Machine-learning estimates for known or invented materials.

With ML-r2SCAN, we obtain for Ti2CoIn3 (space group No. 123) a maximum local magnetic moment of 1.43 μ_B. Calculations on an Al(111)/TiW(111) [bcc (111)] junction, fit 2 with ML-r2SCAN+rVV10 yield a Φ(Al) − Φ(TiW) of 0.48 eV. With ML-r2SCAN, we obtain for Ba8Ga11NiPt2 (space group No. 25) a spin-orbit-corrected cohesive energy E_coh of 3.38 eV per atom. Calculations on HfSe3(101) on an orthorhombic perovskite BaTiO3(100) substrate with ML-r2SCAN+rVV10 with HSE06 band edges yield a CBO (HfSe3 relative to BaTiO3) of -0.07 eV. With ML-r2SCAN+rVV10 shifted to the HSE06 gap, we obtain for Ge32H28MnO10 (space group No. 2) an α_dir(589 nm) of 0.3 per μm. Calculations on Nb3Mn8Ga (space group No. 8) with ML-r2SCAN yield a bulk modulus of elasticity of 94 GPa. Calculations on Ge2Nb2O7 (space group Fd-3m) (at 300 K) with ML-r2SCAN+U yield a median phonon scattering time for heat-carrying modes of 0.92 ps. With ML-r2SCAN, we obtain for Ni7Co3 (space group No. 12) a C13 of 142 GPa. Calculations on Ni2Pt (space group No. 139) with ML-r2SCAN yield a 650 nm reflectance of 73.0 %. Calculations on BaHfMgZnPt (space group P21/m) with ML-r2SCAN yield a longitudinal elastic wave velocity (v_l) of 3.08 km s⁻¹. Calculations on Ba2ZrCu6 (space group No. 191) with ML-r2SCAN yield a 550 nm reflectance of 52.3 %. With ML-r2SCAN+rVV10, we obtain for Na2Li4CdF8 (space group C2/m) a conduction-band effective mass along c of 0.73 m0.